Machine-learned estimates follow: all values approximate what the named method would give, and none is a calculation or measurement. Some random noise has been added.

The estimated HSE value of the Eb (> 0 is attractive) for neutral pair from neutral constituents for the S_O-Si_O associate in beta-gallium oxide (C2/m) is -1.73 eV.
The estimated r²SCAN segregation energy (dopant energy at the best interface site minus that inside the semiconductor) for the C_i defect at the Rh (fcc)/SiGe(001) interface (remark: an idealized interface) is -1.3 eV.
Estimated separation energy per unit area (after relaxation, impurity kept on the side that minimizes the energy) for the Ag(111)/B-terminated TaB2(0001) interface with a sheet density of 1.2e15 Zr atoms per cm² (remark: this method has passed no lab check, and failed one on pairs that react) (estimated r²SCAN+rVV10): 3.58 J/m².
Note on an overlayer of Ni(001) on corundum-structured Al2O3(11-20) with 1.1e15 P atoms per square centimetre at the buried interface (remark: this method failed a lab check: a work of adhesion's change between two substrates): relaxed adhesion energy (work per area to split the interface, minimized over which surface keeps the impurity) with estimated r²SCAN+rVV10 is about 0.5 J/m².
Modelling the complex formed by Pt at the Al position and the O vacancy in theta-alumina with estimated HSE, one finds that the binding energy (positive if they attract) (between neutral defects) is about 2.3 eV.
